These calculated values have been blurred a little, so none is exact

β-Ga2O3, complex of Sn in place of one Ga atom and a vacant O site; approximate HSE06; binding energy with pair and constituents neutral: 0.8 eV
zinc-blende GaP, nearest-neighbor pair of a hydrogen interstitial and magnesium on the gallium site; approximate HSE06; binding energy associated with Mg_Ga(-1) + H_i(+1) → Mg_Ga–H_i(0): 0.59 eV
monoclinic HfO2, Ti_Hf-V_O pair; approximate HSE06; binding energy associated with Ti_Hf(-1) + v_O(0) → Ti_Hf–v_O(-1): -0.03 eV
α-Al2O3, Y occupying one Al site with interstitial O as its nearest neighbour; approximate HSE06 (remark: Y_Al–O_i(-2) is lower with its parts further apart); binding energy for E_F pinned at the conduction band's bottom: 0.68 eV
wurtzite AlN, Ga occupying one Al site paired with the C-on-N substitution at nearest-neighbour distance; approximate HSE06; binding energy of the +1 complex: 0.05 eV
rutile GeO2 (P42/mnm), Al_Ge-V_O pair; approximate HSE06; energy lowering upon pairing, Al_Ge(-1) + v_O(+2) → Al_Ge–v_O(+1): 1.19 eV
c-Si, nearest-neighbour configuration of Ga substituting for Si and a single Fe interstitial; approximate HSE06; binding energy (positive if they attract) (between neutral defects): 0.79 eV
zinc-blende ZnTe, Al-on-Zn substitution and a vacant Zn site on neighbouring sites; approximate HSE06; binding energy when E_F lies at the valence band's top: 0.38 eV
fluorite CaF2, complex of La in place of one Ca atom and an Y atom occupying a Ca site; approximate HSE06 (remark: the host may rearrange around La_Ca–Y_Ca(0); the host may rearrange around La_Ca(-1)); binding energy (positive if they attract) (La_Ca(-1) + Y_Ca(+1) → La_Ca–Y_Ca(0)): 0.75 eV
HfZrO4 (Pc), Ta substituting for Hf next to a single Zr vacancy, an ordered alloy; approximate HSE06 (remark: the host may rearrange around Ta_Hf–v_Zr(0); Ta_Hf–v_Zr can rearrange into a lower defect; v_Zr(0) can rearrange into a lower defect; the host may rearrange around v_Zr(0); v_Zr can rearrange into a lower defect); binding energy (positive if they attract) (between neutral defects): 3.47 eV
2H-MoS2, Se occupying one S site with the V_Mo defect as its nearest neighbour; approximate HSE06; binding energy (positive if they attract) (Se_S(0) + v_Mo(-1) → Se_S–v_Mo(-1)): -0.31 eV
2H-WSe2, 1NN complex of one H atom in an interstitial position with H at an interstitial site; approximate HSE06; binding energy for H_i(+1) + H_i(+1) → H_i–H_i(+2): -0.27 eV
4H-SiC (P63mc), F_C substitutional defect and an extra F atom between lattice sites on neighbouring sites; approximate HSE06; complex binding energy, F_C(+1) + F_i(-1) → F_C–F_i(0): 2.61 eV
cuprite Cu2O, N-on-O substitution paired with a vacant Cu site at nearest-neighbour distance; approximate HSE06; binding energy (positive if they attract) (N_O(0) + v_Cu(-1) → N_O–v_Cu(-1)): -0.23 eV
wurtzite ZnO, Cu-on-Zn substitution adjacent to the Li-on-Zn substitution; approximate HSE06 (remark: a level of Li_Zn(0) may be missing; Li_Zn probably holds its hole too weakly here); binding energy (positive if they attract) (between neutral defects): 1.04 eV
zinc-blende BN, complex of a carbon atom occupying a boron site and a V_N vacancy; approximate HSE06 (remark: C_B–v_N can rearrange into a lower defect; v_N can rearrange into a lower defect); defect-pair binding energy for C_B(+1) + v_N(+1) → C_B–v_N(+2): -0.1 eV